Machine-learning estimates, not calculations

With ML-r2SCAN+rVV10, we obtain for Fm-3m Yb(100) on I4/mmm NbGa3(001) a work of separation per unit area of 2.37 J m-2. With ML-r2SCAN+rVV10, we obtain for β-W(100) on top of orthorhombic Ru4Si3(001) a work of separation per unit area of 5.22 J m-2. Calculations on P63/mmc Ti2AlC(0001) on C2/m ZnV2O6(001) with ML-r2SCAN+rVV10 (remark: this method failed a lab check: work of separation) yield a work of separation per unit area of 3.91 J m-2. Calculations on fcc Rh(100) on top of hexagonal Hf(10-10) with ML-r2SCAN+rVV10 yield a work of separation per unit area of 6.19 J m-2.